Surrogate-model predictions for known or invented materials

With ML-r2SCAN+rVV10 with HSE06 band edges, we obtain for a Pb(100) contact to single-layer InSe (remark: this method failed a lab check) an electron barrier height of 0.1 eV.
With ML-r2SCAN+rVV10 with HSE06 band edges, we obtain for a Sb(0001) contact to single-layer ZrNCl (remark: this method failed a lab check) an electron barrier height of 0.2 eV.
Calculations on a Cr(110) contact to single-layer MoSe2 with ML-r2SCAN+rVV10 with HSE06 band edges (remark: this method failed a lab check) yield an electron barrier height of 0.8 eV.
Calculations on a NbN(100) contact to single-layer WS2 with ML-r2SCAN+rVV10 with HSE06 band edges (remark: this method failed a lab check) yield an electron barrier height of 0.2 eV.
Calculations on a NbN(100) contact to single-layer GaTe with ML-r2SCAN+rVV10 with HSE06 band edges (remark: this method failed a lab check) yield an electron barrier height of 0.3 eV.
Calculations on a Co(0001) contact to single-layer antimonene with ML-r2SCAN+rVV10 with HSE06 band edges (remark: this method failed a lab check) yield an electron barrier height of 0.8 eV.
With ML-r2SCAN+rVV10 with HSE06 band edges, we obtain for a Cd(10-10) contact to single-layer BiOI (remark: this method failed a lab check) an electron barrier height of -0.4 eV.
With ML-r2SCAN+rVV10 with HSE06 band edges, we obtain for a ZrSiSe contact to single-layer PbI2 (remark: this method failed a lab check) an electron barrier height of 0.7 eV.
With ML-r2SCAN+rVV10 with HSE06 band edges, we obtain for monolayer h-BN on As(0001) (remark: this method failed a lab check) an electron barrier height of 3.3 eV.
Calculations on a TiN(100) contact to single-layer BiOCl with ML-r2SCAN+rVV10 with HSE06 band edges (remark: this method failed a lab check) yield an electron barrier height of -0.6 eV.
Calculations on a NiSi2(110) contact to single-layer WS2 with ML-r2SCAN+rVV10 with HSE06 band edges (remark: this method failed a lab check) yield an electron barrier height of 1.0 eV.
Calculations on a WSi2(110) contact to single-layer SnSe2 with ML-r2SCAN+rVV10 with HSE06 band edges (remark: this method failed a lab check) yield an electron barrier height of 0.1 eV.
Calculations on monolayer GaS on Mo(110) with ML-r2SCAN+rVV10 with HSE06 band edges (remark: this method failed a lab check) yield an electron barrier height of 0.8 eV.
With ML-r2SCAN+rVV10 with HSE06 band edges, we obtain for an Al(110) contact to single-layer BiOBr (remark: this method failed a lab check) an electron barrier height of -0.5 eV.
Calculations on a Pt(100) contact to single-layer PbI2 with ML-r2SCAN+rVV10 with HSE06 band edges (remark: this method failed a lab check) yield an electron barrier height of 0.9 eV.
Calculations on an Ir(111) contact to single-layer SnSe2 with ML-r2SCAN+rVV10 with HSE06 band edges (remark: this method failed a lab check) yield an electron barrier height of 0.1 eV.